Surrogate-model predictions

compound; space group; system; functional; remark; result
HfO2; -; interstitial Ru atom in charge state +3, monoclinic; surrogate r2SCAN; -; long-range migration barrier 3.43 eV
β-Si3N4; -; one Zn atom in place of a host Si atom with a single N vacancy as its nearest neighbour; estimated HSE06; -; complex binding energy, Zn_Si(-2) + v_N(+1) → Zn_Si–v_N(-1) 3.12 eV
silicon; -; Co atom at an interstitial site beside a V_Si vacancy; surrogate HSE06; shallow levels aren't counted; transition level above valence band (0/-1) 0.68 eV
diamond; -; B_C-Cl_i pair; estimated HSE06; -; energy lowering upon pairing, B_C(-1) + Cl_i(+1) → B_C–Cl_i(0) 2.01 eV
Y3Al5O12; -; interstitial Br atoms in the -1 charge state, garnet; ML-estimated HSE06; -; migration energy 1.05 eV
2H-MoS2; P63/mmc; empty Mo lattice site immediately neighbouring an interstitial S atom; surrogate HSE06; -; complex binding energy, v_Mo(-1) + S_i(0) → v_Mo–S_i(-1) 2.51 eV
corundum (Al2O3); -; Na interstitial paired with one Ga atom in place of a host Al atom at nearest-neighbour distance; ML-HSE06; -; complex binding energy, Ga_Al(0) + Na_i(+1) → Ga_Al–Na_i(+1) 0.07 eV
MgO; Fm-3m; Lu_i, q = +3, rock-salt; estimated r2SCAN; -; migration barrier 3.45 eV
diamond-cubic Ge; -; Re on the Ge site paired with an extra, interstitial Be atom; ML-HSE06; -; binding energy (attraction positive) for Re_Ge(+1) + Be_i(+2) → Re_Ge–Be_i(+3) 0.31 eV
zinc-blende AlAs; -; Cu at an Al site next to interstitial Li; surrogate HSE06; -; binding energy (positive if they attract) (Cu_Al(0) + Li_i(+1) → Cu_Al–Li_i(+1)) 0.28 eV
Hf0.5Zr0.5O2 in hafnia's polar orthorhombic form, with Hf and Zr in alternate (001) planes; -; substitutional Li on the Zr site paired with a single Be atom replacing Hf at nearest-neighbour distance; ML-estimated HSE06; -; equilibrium binding energy at mid-gap -0.56 eV
cubic BAs; F-43m; complex of La in place of one B atom and interstitial Co; estimated HSE06; -; binding energy (positive if they attract) (between neutral defects) 0.24 eV